Learned estimates of DFT results for known or invented materials (not simulated directly)

We ran ML-r2SCAN on Zr2H3C4 (P63/mmc) (remark: probably metallic, and in good metals electrons carry most of the heat) and found that its theoretical minimum κ_L is 1.9 W/mK.
When orthorhombic CuSrSi (Immm) is calculated with ML-r2SCAN (remark: probably metallic, and in good metals electrons carry most of the heat), the theoretical minimum κ_L is 0.71 W/mK.
When hexagonal WPr3O6Br3 (P6_3/m) is calculated with ML-r2SCAN, the theoretical minimum κ_L is 0.83 W/mK.
When Zr2W3Sc (R-3m) is calculated with ML-r2SCAN (remark: probably metallic, and in good metals electrons carry most of the heat), the theoretical minimum κ_L is 0.71 W/mK.
We ran ML-r2SCAN on triclinic Zn4Pt3MgCa2 (P-1) (remark: probably metallic, and in good metals electrons carry most of the heat) and found that its theoretical minimum κ_L is 0.57 W/mK.
We ran ML-r2SCAN on orthorhombic Au2Rh5Pt12V4Ti3 (Pmm2) (remark: probably metallic, and in good metals electrons carry most of the heat) and found that its theoretical minimum κ_L is 0.9 W/mK.
We ran ML-r2SCAN+rVV10 on trigonal ThLiNaBr6 (P-31c) and found that its theoretical minimum κ_L is 0.32 W/mK.
We ran ML-r2SCAN on orthorhombic In2PtSc (Cmcm) (remark: probably metallic, and in good metals electrons carry most of the heat) and found that its theoretical minimum κ_L is 0.59 W/mK.
When BeMoC2 (R-3m) is calculated with ML-r2SCAN (remark: probably metallic, and in good metals electrons carry most of the heat), the theoretical minimum κ_L is 2.5 W/mK.
When monoclinic Ir2Mg3Ca2 (C2/m) is calculated with ML-r2SCAN (remark: probably metallic, and in good metals electrons carry most of the heat), the theoretical minimum κ_L is 0.62 W/mK.
We ran ML-r2SCAN on orthorhombic Rh3Ni3Cu4YCa (Cmmm) (remark: probably metallic, and in good metals electrons carry most of the heat) and found that its theoretical minimum κ_L is 1.0 W/mK.
We ran ML-r2SCAN on tetragonal Rh28Ni9Ta3 (I4/mmm) (remark: probably metallic, and in good metals electrons carry most of the heat) and found that its theoretical minimum κ_L is 1.2 W/mK.
When Hf9Th6Fe20H30 (Pmm2) is calculated with ML-r2SCAN (remark: probably metallic, and in good metals electrons carry most of the heat), the theoretical minimum κ_L is 1.2 W/mK.
When orthorhombic Bi3AlCaS7 (Cmme) is calculated with ML-r2SCAN, the theoretical minimum κ_L is 0.49 W/mK.
We ran ML-r2SCAN+rVV10 on rhombohedral BaGeSe2 (R-3m) and found that its theoretical minimum κ_L is 0.48 W/mK.
When tetragonal Mn12Ba (I-4m2) is calculated with ML-r2SCAN (remark: probably metallic, and in good metals electrons carry most of the heat), the theoretical minimum κ_L is 0.78 W/mK.
When Nb5Mg (C2/m) is calculated with ML-r2SCAN (remark: probably metallic, and in good metals electrons carry most of the heat), the theoretical minimum κ_L is 0.79 W/mK.
When monoclinic CrZnRuO5 (P2_1/c) is calculated with ML-r2SCAN+U, the theoretical minimum κ_L is 1.6 W/mK.
When monoclinic Co2Zr3Sc4 (P2/m) is calculated with ML-r2SCAN (remark: probably metallic, and in good metals electrons carry most of the heat), the theoretical minimum κ_L is 0.76 W/mK.
When Ag2PdF6 (P-421c) is calculated with ML-r2SCAN, the theoretical minimum κ_L is 0.58 W/mK.
We ran ML-r2SCAN on tetragonal Ru2SmSi2 (I-4) (remark: probably metallic, and in good metals electrons carry most of the heat) and found that its theoretical minimum κ_L is 1.0 W/mK.
We ran ML-r2SCAN on monoclinic Sc3P4 (C2/m) (remark: probably metallic, and in good metals electrons carry most of the heat) and found that its theoretical minimum κ_L is 1.3 W/mK.
We ran ML-r2SCAN on cubic In2Ir6B (Fm-3m) (remark: probably metallic, and in good metals electrons carry most of the heat) and found that its theoretical minimum κ_L is 0.9 W/mK.
When Al4Co25Pd6Ru5 (P3m1) is calculated with ML-r2SCAN (remark: probably metallic, and in good metals electrons carry most of the heat), the theoretical minimum κ_L is 1.2 W/mK.
We ran ML-r2SCAN on cubic Pt2Pd2Cs15 (F-43m) (remark: probably metallic, and in good metals electrons carry most of the heat) and found that its theoretical minimum κ_L is 0.20 W/mK.
When CuZnV2O7 (P-1) is calculated with ML-r2SCAN, the theoretical minimum κ_L is 1.2 W/mK.
When tetragonal Zr6Ti6SiNi (I4_1/amd) is calculated with ML-r2SCAN (remark: probably metallic, and in good metals electrons carry most of the heat), the theoretical minimum κ_L is 0.9 W/mK.
When orthorhombic Ga2Pt5La (Immm) is calculated with ML-r2SCAN (remark: probably metallic, and in good metals electrons carry most of the heat), the theoretical minimum κ_L is 0.65 W/mK.
We ran ML-r2SCAN on orthorhombic Ni3CaSe4 (Imm2) (remark: probably metallic, and in good metals electrons carry most of the heat) and found that its theoretical minimum κ_L is 0.56 W/mK.
We ran ML-r2SCAN on Ca4Bi6O13 (Amm2) and found that its theoretical minimum κ_L is 0.68 W/mK.
When monoclinic Ca2SnTe2PtS6O6 (C2/m) is calculated with ML-r2SCAN, the theoretical minimum κ_L is 0.61 W/mK.
We ran ML-r2SCAN+rVV10 on Ba2MnGaTe5 (Cmc21) (remark: probably metallic, and in good metals electrons carry most of the heat) and found that its theoretical minimum κ_L is 0.32 W/mK.